Compound; Symmetry; System; Theory; E_vac − E_VBM [eV]
Ba2Zn2AsPO15; C2/c; (100) surface, from the bulk band edges; ML-r2SCAN+rVV10; 6.39
Y3ScO6; Pnma; (013) surface, from the bulk band edges; ML-HSE06 hybrid DFT; 6.89
CaLa(O₂)₂F(112) surface; Pnma; from the bulk band edges; ML-HSE06 hybrid DFT; 6.02
Ba2Sb2O2S3; C2/m; (20-1) surface, from the bulk band edges; ML-HSE06 hybrid DFT; 4.72
LuBi2O4Br; P4/mmm; (001) surface, from the bulk band edges; ML-HSE06 hybrid DFT; 7.39
Ge₁₂H₁₂BN₈Tl(01-1) surface; P-1; from the bulk band edges; ML-r2SCAN+rVV10; 4.67
Zn₂Zr₇O₁₆(01-12) surface; R-3; from the bulk band edges; ML-r2SCAN meta-GGA; 6.75
Mg₃MnH₇(11-20) surface; P6₃/mmc; from the bulk band edges; ML-r2SCAN meta-GGA; 4.34
Ba₂Ti₃O₈(100) surface; C2/m; from the bulk band edges; ML-r2SCAN+rVV10; 2.62
La6RhGe2S14; P1; (100) surface, from the bulk band edges; ML-r2SCAN meta-GGA; 4.50
ZnNiGeO4; Cmcm; (010) surface, from the bulk band edges; ML-r2SCAN meta-GGA; 7.84
Al4SnO8; C2/m; (20-1) surface, from the bulk band edges; ML-HSE06 hybrid DFT; 10.16
K₂SrCr₂O₈(01-15) surface; R-3m; from the bulk band edges; ML-r2SCAN meta-GGA; 7.26
CuPS; Pnma; (011) surface, from the bulk band edges; ML-HSE06 hybrid DFT; 5.41
ScNb(BO₃)₂(0001) surface; R-3; from the bulk band edges; ML-r2SCAN+U; 4.42
Tl5InCl6; C2/m; (20-1) surface, from the bulk band edges; ML-HSE06 hybrid DFT; 5.36